Rough figures, taken from calculations and perturbed at random

{"compound": "wurtzite ZnO", "space_group": "#186", "system": "F at the O position complexed with a Zn monovacancy", "method": "approximate HSE06", "binding energy (positive if they attract) (F_O(+1) + v_Zn(-1) → F_O–v_Zn(0)) [eV]": 1.27}
{"compound": "cubic InP", "space_group": "#216", "system": "Cd at the In position complexed with antisite P on the In sublattice", "method": "approximate HSE06", "binding energy (positive if they attract) (between neutral defects) [eV]": 1.2}
{"compound": "wurtzite AlN", "space_group": "P63mc", "system": "Ge on Al's site next to Li on Al's site", "method": "approximate HSE06", "binding energy (positive if they attract) (Fermi level at the conduction band's bottom) [eV]": -0.34}
{"compound": "InGaZnO4", "space_group": "#10", "system": "F at the O position complexed with N at the O position, chemically ordered alloy", "method": "approximate HSE06", "remark": "the host may rearrange around N_O(+2)", "binding energy (positive if they attract) (F_O(+1) + N_O(+2) → F_O–N_O(+3)) [eV]": -0.81}